Formula	Space group	Theory	Result
tetragonal Mn₂CoIr	I4̄m2, No. 119	ML-r²SCAN, quasi-harmonic to first order	mean linear thermal expansion coefficient at 300 K from r2SCAN 11 ppm/K
monoclinic Y₁₃Hf₃N₁₇	P2/m, No. 10	ML-r²SCAN, quasi-harmonic to first order	mean linear thermal expansion coefficient at 300 K from r2SCAN 9 ppm/K
BaY3Sn10Ir6	P4/nmm	ML-r²SCAN, quasi-harmonic to first order	mean linear thermal expansion coefficient at 300 K from r2SCAN 11 ppm/K
monoclinic Nd₂In₂Ge₃	C2/m, No. 12	ML-r²SCAN, quasi-harmonic to first order	mean linear thermal expansion coefficient at 300 K from r2SCAN 13 ppm/K
stannite Ag₂ZnGeSe₄	-	ML-r2SCAN	orientation-averaged linear expansion coefficient α(300 K) 7 ppm/K
LaCoTeO6	P-6c2	ML-r²SCAN, quasi-harmonic to first order	mean linear thermal expansion coefficient at 300 K from r2SCAN 4 ppm/K
rhombohedral ZrTi₂MnW₈Se₂₄	R3̄m, No. 166	ML-r²SCAN+rVV10	orientation-averaged linear expansion coefficient α(300 K) 9 ppm/K
Cu2CdSnSe4	I-42m	ML-r2SCAN	orientation-averaged linear expansion coefficient α(300 K) 9 ppm/K